Machine-learning estimates for known or invented materials (not calculations).

Within ML-r2SCAN+rVV10, Y2PdAs2 [P-4m2, #115] is found to have an incompressibility of 95 GPa.